According to ML-hybrid DFT (HSE06), the Sb_Mo defect in Mo2O4(P2O7) (No. 62) (remark: further charges may be stable) has a transition level ε(+1/0) measured from the VBM of 1.7 eV.
At the ML-hybrid DFT (HSE06) level, the F_O defect in BaSnO3 (No. 221) (remark: further charges may be stable) shows a transition level ε(+1/0) measured from the VBM of 2.5 eV.
At the ML-hybrid DFT (HSE06) level, the N_O defect in Na14Cd2O9 (No. 147) (remark: further charges may be stable) shows a transition level ε(+1/0) measured from the VBM of 0.9 eV.
At the ML-r²SCAN with HSE06 band edges level, the N_i defect in GaAl4N5 (No. 4) (remark: further charges may be stable) shows a transition level ε(+1/0) measured from the VBM of 2.3 eV.
According to ML-r²SCAN with HSE06 band edges, the P_Si defect in SiO2 (No. 225) (remark: further charges may be stable) has a transition level ε(+1/0) measured from the VBM of 5.8 eV.
At the ML-hybrid DFT (HSE06) level, Nb on Hf's site in HfSnS3 (Pnma) (remark: further charges may be stable) shows a transition level ε(+1/0) measured from the VBM of 0.7 eV.
At the ML-hybrid DFT (HSE06) level, the Si_Ga defect in GaAlO3 (No. 12) (remark: further charges may be stable) shows a transition level ε(+1/0) measured from the VBM of 5.2 eV.
At the ML-r²SCAN+rVV10 with HSE06 band edges level, F on S's site in GeS2 (P42/nmc) (remark: further charges may be stable) shows a transition level ε(+1/0) measured from the VBM of 1.0 eV.
At the ML-r²SCAN with HSE06 band edges level, Se vacancy in FeScSe3 (P-1) (remark: further charges may be stable) shows a transition level ε(+1/0) measured from the VBM of 1.0 eV.
According to ML-hybrid DFT (HSE06), the Cl_i defect in Li6NCl3 (No. 73) (remark: further charges may be stable) has a transition level ε(+1/0) measured from the VBM of 0.9 eV.
At the ML-hybrid DFT (HSE06) level, the F_O defect in Bi3O2S3 (No. 139) (remark: further charges may be stable) shows a transition level ε(+1/0) measured from the VBM of 0.8 eV.
According to ML-hybrid DFT (HSE06), the W_Nb defect in Nb2Pd3Se8 (No. 55) (remark: further charges may be stable) has a transition level ε(+1/0) measured from the VBM of 0.9 eV.
According to ML-r²SCAN+rVV10 with HSE06 band edges, a vanadium-on-Cd substitution in Cd4Te3Se (No. 215) (remark: further charges may be stable) has a transition level ε(+1/0) measured from the VBM of 0.9 eV.
At the ML-hybrid DFT (HSE06) level, Tl on the N site in Tl11O15N (P1, triclinic) (remark: further charges may be stable) shows a transition level ε(+1/0) measured from the VBM of 0.7 eV.
According to ML-r²SCAN+rVV10 with HSE06 band edges, Si on Ga's site in MgGa2Se2S2 (R-3m) (remark: further charges may be stable) has a transition level ε(+1/0) measured from the VBM of 2.1 eV.
At the ML-DD-RSH-CAM level, Nb on Hf's site in Tl2HfSe3 (P21/m) (remark: further charges may be stable) shows a transition level ε(+1/0) measured from the VBM of 0.1 eV.
At the ML-hybrid DFT (HSE06) level, the Al_Sn defect in ZnAl2SnN4 (No. 121) (remark: further charges may be stable) shows a transition level ε(+1/0) measured from the VBM of 0.0 eV.
According to ML-r²SCAN with HSE06 band edges, La on Sr's site in Sr3Ga2P4 (C2/c) (remark: further charges may be stable) has a transition level ε(+1/0) measured from the VBM of 1.6 eV.
At the ML-r²SCAN with HSE06 band edges level, the H_i defect in SrMoO4 (No. 14) (remark: further charges may be stable) shows a transition level ε(+1/0) measured from the VBM of 4.3 eV.
According to ML-hybrid DFT (HSE06), interstitial H in ZnO2 (Pa-3) (remark: further charges may be stable) has a transition level ε(+1/0) measured from the VBM of 0.5 eV.
According to ML-DD-RSH-CAM, the Zr_La defect in La3CuSnSe7 (No. 173) (remark: further charges may be stable) has a transition level ε(+1/0) measured from the VBM of 1.9 eV.
At the ML-hybrid DFT (HSE06) level, interstitial Si in Si4Se9 (P3m1) (remark: further charges may be stable) shows a transition level ε(+1/0) measured from the VBM of 1.2 eV.
At the ML-hybrid DFT (HSE06) level, the O_i defect in HfZrC6O16 (No. 5) (remark: further charges may be stable) shows a transition level ε(+1/0) measured from the VBM of 1.4 eV.
At the ML-hybrid DFT (HSE06) level, the V_O defect in MnInGaAlO6 (No. 1) (remark: further charges may be stable) shows a transition level ε(+1/0) measured from the VBM of 1.8 eV.